Neural-network predictions for real and hypothetical materials.

## InSc2Se (P63/mmc), (10-10)-oriented surface
ML-r2SCAN+rVV10 results
work function: 3.51 eV

## BiSiSe (P4/nmm), (001) surface
ML-r2SCAN+rVV10 results
work function: 4.34 eV